Estimated by a model fitted to DFT

Crystal & Functional & Remark & Work of separation [J m⁻²] \\
\hline
P63/mcm Ti5Si3(0001) on Fm-3m Xe(111) & ML-estimated r²SCAN+rVV10 & this method failed a lab check: work of separation & 0.3 \\
F4̄3m ZnSe(110) with an I4/mcm Ta₅Si₃(110) overlayer & ML-estimated r²SCAN+rVV10 & this method failed a lab check: work of separation & 2 \\
P4/nmm SnO(001) with an I4̄ ZnIn₂Se₄(100) overlayer & ML-estimated r²SCAN+rVV10 & - & 0.2 \\
R3̄m KHoS₂(0001) with a P6₃/mmc Ti(101̄1) overlayer & ML-estimated r²SCAN+rVV10 & this method failed a lab check: work of separation & 0.4 \\
P6₃mc InN(112̄0) with a F4̄3m LiZnP(110) overlayer & ML-estimated r²SCAN+rVV10 & - & 1.1 \\
Cmcm CaTi₂O₄(001) with a Pbcn FeAl₃Si₂(100) overlayer & ML-estimated r²SCAN+rVV10 & - & 2.2 \\
Hf(0001) on WO2(111) (tugarinovite structure) & ML-estimated r²SCAN+rVV10 & this method has passed no lab check, and failed one on pairs that react & 3.5 \\
P6422 TaSi2(10-10) on P63/mmc WS2(0001) & ML-estimated r²SCAN+rVV10 & this method failed a lab check: work of separation & 0.9 \\
P2₁2₁2 Pd₇Se₄(010) with an I4/mmm TaNi₂(112) overlayer & ML-estimated r²SCAN+rVV10 & - & 4.2 \\
Pnma MgB₄(100) with an Im3̄m W(110) overlayer & ML-estimated r²SCAN+rVV10 & this method failed a lab check: work of separation & 3.1 \\
I4₁/a CaZnF₄(101) with an I4̄2d CuGaTe₂(110) overlayer & ML-estimated r²SCAN+rVV10 & - & 0.5 \\
R3̄c LaCuO₃(011̄2) with a Pm3̄m VRh₃(100) overlayer & ML-estimated r²SCAN+rVV10 & - & 5.7 \\
Pm3̄m HoTl(111) with a Fd3̄m HfW₂(111) overlayer & ML-estimated r²SCAN+rVV10 & - & 4 \\
P6₃/mmc Ru(0001) with a Fm3̄m ZrB₁₂(100) overlayer & ML-estimated r²SCAN+rVV10 & - & 4.7 \\
F4̄3m BAs(111)A with a Fm3̄m CaF₂(111) overlayer & ML-estimated r²SCAN+rVV10 & - & 0.3 \\
C2/c BiO₂(100) with a P6₃/mmc Ru(101̄0) overlayer & ML-estimated r²SCAN+rVV10 & this method failed a lab check: work of separation & 2.2 \\
Fm3̄m GeTe(100) with a F4̄3m AlAs(100) overlayer & ML-estimated r²SCAN+rVV10 & - & 1 \\
F4̄3m YPtSb(110) with a Pm3̄m PdCu₃(100) overlayer & ML-estimated r²SCAN+rVV10 & this method failed a lab check: work of separation & 2.6 \\
P4/mmm MnGa(001) on P63mc CdS(10-10) & ML-estimated r²SCAN+rVV10 & this method failed a lab check: work of separation & 1.5 \\
F4̄3m BeS(110) with a Pbam Y₄C₅(010) overlayer & ML-estimated r²SCAN+rVV10 & this method failed a lab check: work of separation & 1.4 \\
Pm3̄m NbRh₃(100) with a P6̄m2 NbN(101̄2) overlayer & ML-estimated r²SCAN+rVV10 & - & 4.6 \\
P4/mmm CoPt(001) on P63/mmc MnSb(10-11) & ML-estimated r²SCAN+rVV10 & - & 3.5 \\
P6₃/mmc BN(0001) with a F4̄3m TiCoSb(110) overlayer & ML-estimated r²SCAN+rVV10 & - & 0.4 \\
Im-3m Li(100) on Pm-3m HfIr3(100) & ML-estimated r²SCAN+rVV10 & - & 3.6 \\